Surrogate-model predictions

monoclinic hafnium dioxide in P2_1/c, complex formed by Y at the Hf position and Na at an interstitial site by surrogate DFT-HSE06 (remark: shallow levels aren't counted) -> transition level below conduction band (0/-1) 0.04 eV
monoclinic zirconium oxide in P2_1/c, complex formed by B at the Zr position and In at the Zr position by ML-estimated DFT-HSE06 (remark: shallow levels aren't counted) -> transition level below conduction band (+1/0) 4.49 eV
wurtzite AlN in P63mc, C on Al's site next to Ga on Al's site by ML-DFT-HSE06 (remark: shallow levels aren't counted) -> transition level below conduction band (+2/+1) 5.31 eV
alpha-aluminium oxide, complex formed by Ti at the Al position and Mn at an interstitial site by ML-estimated DFT-HSE06 (remark: shallow levels aren't counted) -> transition level below conduction band (+1/0) 3.02 eV
zinc-blende carborundum, complex formed by Te at the Si position and H at an interstitial site by ML-estimated DFT-HSE06 (remark: shallow levels aren't counted) -> transition level below conduction band (+3/+1) 1.56 eV
diamond cubic elemental silicon, complex formed by a Be substitutional and C at an interstitial site by ML-estimated DFT-HSE06 (remark: shallow levels aren't counted) -> transition level below conduction band (0/-1) 0.54 eV